Output of a DFT surrogate for possibly hypothetical materials (not first-principles results):

crystal	symmetry	method	estimated least direct gap [eV]
Rb2NaYF6	#225	ML-DFT-HSE06	8.99
Li3AtCl2	#44	ML-DFT-HSE06	4.46